InLaSr₂O₅ (space group Cmc2₁) / ML-r²SCAN / AU 0.89
Ru₃W (space group Pmmn) / ML-r²SCAN / absorptive part of the interband relative permittivity at 2 eV 38.4
tetragonal TaMoN(001)/orthorhombic Hf₃AlN(021) / ML-r2SCAN+rVV10 / work function of the film minus that of the substrate -1.48 eV
Mg₁₂Sr (space group I4/mmm) / ML-r²SCAN / Debye temperature θD 405 K
ordered Sn₀.₂₅Ge₀.₆₂₅Si₀.₁₂₅ (space group C2/m) / ML-r²SCAN / F_vib including zero-point energy at 298 K -18 meV atom⁻¹
SnAgMg₂ (space group P4/mmm) / ML-r²SCAN / absorptive part of the interband relative permittivity at 5 eV 2.24
MgAg3Al3 (space group R-3) / ML-r²SCAN / absorptive part of the interband relative permittivity at 1 eV 10.6
Fr3CrMo3O12 (space group Pca21) / ML-r²SCAN / energy separation to the next conduction band 0.00 eV
PtNb₃Ta₄ (space group P4/mmm) / ML-r²SCAN / incompressibility K 211 GPa
Sn₁₂Ni₄₈Cu₃Ga (space group P4/mmm) / ML-r²SCAN / CIELAB lightness L* 83.2
BiBa₂Cs₂Sb (space group P4mm) / ML-r2SCAN shifted to the HSE06 gap + spin-orbit coupling / refractive index at a wavelength of 589 nm 3.24
NbMnCrO₆ (space group Fddd) / ML-r2SCAN+U / electron effective mass along c 1.55 m_e
MgZr₂ (space group Pnma) / ML-r²SCAN / stiffness coefficient c13 42 GPa
LaYZn2P2 (space group P4/mmm) / ML-GGA-PBEsol / magnetic moment per atom 0.000 μ_B/atom
Y₄SbTe₃ (space group Pm-3m) / ML-r2SCAN+rVV10 / elastic modulus (E) 86 GPa
PdSe (space group Fm-3m) / ML-r²SCAN / elastic modulus (E) 67 GPa